Wherever a method is named below, the value is a machine-learned estimate of what it would give, not a calculation or measurement. Some random noise has been added.

Method: ML-HSE06; property: E_bind (neutral defects, positive means attraction); structure: Sc on B's site next to interstitial N in BN (F-43m); value: 0.68 eV.
For a defect pair of a substitutional bromine impurity at the selenium site and a substitutional rhenium impurity at the zinc site (Br(Se)–Re(Zn)) in zinc-blende ZnSe, we find the ML-HSE06 binding energy (positive if they attract) (between neutral defects) to be about 0.1 eV.
We consider the Cr(110)-on-SrF2(111) interface carrying 1.4e15 B atoms per square centimetre (remark: this method failed a lab check: a work of adhesion's change between two substrates), for which the ML-r2SCAN+rVV10 relaxed adhesion energy (work per area to split the interface, minimized over which surface keeps the impurity) is 0.6 J m⁻².
Going by ML-r2SCAN, the interface segregation energy (referenced to the dopant inside the semiconductor, negative if the best interface site attracts it) for Rh2Si on Si(110) with a substitutional P atom at the interface (remark: an idealized interface) should be -1.00 eV.
The short answer is that the ML-r2SCAN minimum segregation energy (interface minus semiconductor interior, at the most favourable site) for an interstitial Co atom at the junction of CoSi2 and Ge(110) (remark: an idealized interface) is -3.0 eV.
Within ML-r2SCAN, the minimum segregation energy (interface minus semiconductor interior, at the most favourable site) for an extra Cu atom between lattice sites at the junction of K and Si(111) (remark: an idealized interface) comes to -0.90 eV.
Modelling the complex formed by bromine substituting for nitrogen and a zinc interstitial in 2H-AlN with ML-HSE06, one finds that the E$_{bind}$ for neutral pair from neutral constituents (isolated defects minus complex) is -0.12 eV.
Next is a pair made of a boron interstitial defect and a lithium interstitial defect (Bᵢ–Liᵢ) in m-hafnium(IV) oxide, where ML-HSE06 puts the pairing energy for neutral pair from neutral constituents (energy cost of separating the pair) at 0.3 eV.
Modelling the vacancy-dopant cluster Sb4V in diamond cubic Si (Fd-3m) with interstitial Zr attached with ML-HSE06, one finds that the trapping energy (energy released when the neutral cluster binds one more neutral interstitial) is 1.2 eV.
Entry for the vacancy-centred Te4V cluster in diamond cubic Si (Fd-3m) after capturing one Nb atom in an interstitial position (remark: all defects neutral): ML-HSE06 interstitial-to-cluster binding energy = 0.52 eV.
With the ML-HSE06 functional, the association energy for neutral defects (positive means attraction) for a sulfur atom occupying a carbon lattice site paired with a scandium interstitial defect in zinc-blende SiC works out to 0.2 eV.
Note that the ML-HSE06 pair binding energy (energy of the isolated neutral defects minus that of the neutral pair) for 1L WSe2 with Ca on the W sublattice sitting right next to Cl occupying one Se site is 2.0 eV.
This section concerns one Co atom in an interstitial position trapped by a single B2V defect in diamond cubic Si (Fd-3m) (remark: all defects neutral), whose incremental interstitial binding energy in ML-HSE06 is about 3.4 eV.
